ML-r2SCAN gives MoCr2C3 (space group P-62m) a cohesive energy of 5.9 eV/atom.

ML-r2SCAN gives CaGe₃ (space group Pm-3m, cubic) a longitudinal sound speed of 4.6 km/s.